Properties predicted by machine learning (not first-principles results).

With ML-DFT (r2SCAN), we obtain for the GaN (000$\bar{1}$)/Ag interface an interface energy of 1.67 J/m². Calculations on ScRh on BeTe(001) with ML-DFT (r2SCAN) yield an interface energy of 0.56 J/m².